Machine-learning estimates, not calculations

estimated r2SCAN+rVV10 predicts that MgPd(111)/TiGe2(111) has an ideal work of separation (W_sep) of 2.74 J/m2.